Estimated by a model fitted to DFT

wurtzite gallium nitride, interstitial silver (Ag<sub>i</sub>) diffusion, q = +1 by ML-estimated r2SCAN → migration barrier 0.76 eV
bulk 2H-tungsten disulfide, interstitial chromium (Cr<sub>i</sub>) diffusion, q = +1 by ML-predicted r2SCAN → migration barrier 0.89 eV
zinc-blende gallium phosphide, interstitial tantalum (Ta<sub>i</sub>) diffusion, q = +4 by ML-HSE06 → migration barrier 2.2 eV
bulk 2H-molybdenum disulfide, interstitial tellurium (Te<sub>i</sub>) diffusion, q = 0 by estimated HSE06 → migration barrier 1.07 eV
hexagonal lanthanum oxide, interstitial arsenic (As<sub>i</sub>) diffusion, q = +5 by ML-predicted r2SCAN → migration barrier 2.12 eV
fcc iridium, interstitial fluorine (F<sub>i</sub>) diffusion by estimated r2SCAN → migration barrier 1.16 eV
bixbyite indium oxide, interstitial bismuth (Bi<sub>i</sub>) diffusion, q = +3 by estimated HSE06 → migration barrier 1.48 eV
Y2O3 (Ia-3), Si migration by the interstitial mechanism, bixbyite, charge +2 by estimated r2SCAN → migration barrier 1.72 eV